Estimated by a model fitted to DFT

{"compound": "monoclinic gallium sesquioxide", "system": "Mo_Ga-H_i complex", "method": "ML-HSE06", "binding energy (positive if they attract) (Mo_Ga(+2) + H_i(+1) → Mo_Ga–H_i(+3)) [eV]": -0.72}
{"compound": "anatase TiO2", "space_group": "I41/amd", "system": "Al on Ti's site next to Ca on Ti's site", "method": "estimated HSE06", "binding energy (positive if they attract) (Al_Ti(0) + Ca_Ti(+1) → Al_Ti–Ca_Ti(+1)) [eV]": 0.85}
{"compound": "baddeleyite-type hafnium(IV) oxide", "system": "Nb_Hf-Ti_Hf complex", "method": "ML-HSE06", "binding energy (positive if they attract) (Nb_Hf(+1) + Ti_Hf(+1) → Nb_Hf–Ti_Hf(+2)) [eV]": -0.1}
{"compound": "4H-carborundum", "system": "P_C-Cr_i complex", "method": "surrogate HSE06", "binding energy (positive if they attract) (P_C(+1) + Cr_i(0) → P_C–Cr_i(+1)) [eV]": 0.24}
{"compound": "bixbyite In2O3", "space_group": "Ia-3", "system": "K on In's site next to Zr on In's site", "method": "ML-estimated HSE06", "binding energy (positive if they attract) (K_In(0) + Zr_In(+1) → K_In–Zr_In(+1)) [eV]": 0.36}
{"compound": "α-quartz silicon(IV) oxide", "system": "S_O-F_i complex", "method": "estimated HSE06", "binding energy (positive if they attract) (S_O(+2) + F_i(+1) → S_O–F_i(+3)) [eV]": 2.83}
{"compound": "InGaZnO4 (indium gallium zinc oxide)", "space_group": "P2/m", "system": "Be_Ga-Zn_Ga complex, ordered alloy phase", "method": "surrogate HSE06", "binding energy (positive if they attract) (Be_Ga(+1) + Zn_Ga(0) → Be_Ga–Zn_Ga(+1)) [eV]": 0.51}
{"compound": "beta-trisilicon tetranitride", "system": "K_Si-Cr_i complex", "method": "ML-HSE06", "binding energy (positive if they attract) (K_Si(0) + Cr_i(+2) → K_Si–Cr_i(+2)) [eV]": 2.68}
{"compound": "cubic diamond (carbon)", "system": "As_C-Mn_i complex", "method": "surrogate HSE06", "binding energy (positive if they attract) (between neutral defects) [eV]": 2.45}
{"compound": "wurtzite aluminium nitride", "system": "Ga_Al-La_Al complex", "method": "surrogate HSE06", "binding energy (positive if they attract) (Ga_Al(0) + La_Al(+1) → Ga_Al–La_Al(+1)) [eV]": 0.09}
{"compound": "wurtzite gallium mononitride", "space_group": "P63mc", "system": "Sn_Ga-F_i complex", "method": "ML-estimated HSE06", "binding energy (positive if they attract) (Sn_Ga(+1) + F_i(+1) → Sn_Ga–F_i(+2)) [eV]": -0.59}
{"compound": "elemental silicon-I", "system": "Cl_Si-Cr_i complex", "method": "surrogate HSE06", "binding energy (positive if they attract) (Cl_Si(0) + Cr_i(0) → Cl_Si–Cr_i(0)) [eV]": 1.61}
{"compound": "rutile germanium(IV) oxide", "system": "Ca_Ge-Sb_Ge complex", "method": "ML-HSE06", "binding energy (positive if they attract) (Ca_Ge(0) + Sb_Ge(+1) → Ca_Ge–Sb_Ge(+1)) [eV]": 0.29}
{"compound": "rhombohedral lanthanum aluminium oxide", "space_group": "R-3c", "system": "Ca_La-Hf_Al complex", "method": "ML-predicted HSE06", "binding energy (positive if they attract) (between neutral defects) [eV]": 5.35}
{"compound": "α-beryllium monoxide", "system": "In_Be-Si_Be complex", "method": "estimated HSE06", "binding energy (positive if they attract) (Fermi level at mid-gap) [eV]": -1.54}
{"compound": "monoclinic ZrO2", "space_group": "P21/c", "system": "Ca on Zr's site next to Zr on O's site", "method": "ML-HSE06", "binding energy (positive if they attract) (Fermi level at mid-gap) [eV]": 2.44}